# ML estimates (not first-principles results)

[ML-r²SCAN] Ti27Ga6Co20Ge2As6 (space group Fm-3m): phonon free energy F_ph(200 K) = 24.7 meV/atom
[ML-r2SCAN+rVV10] Pb2OS (space group Pmn2_1): phonon free energy F_ph(200 K) = -4.3 meV/atom